formula & method & remark & electron barrier [eV] \\
\hline
ScB2 on GaAs(001) & ML-r²SCAN with HSE06 band edges & this method failed a lab check & 0.39 \\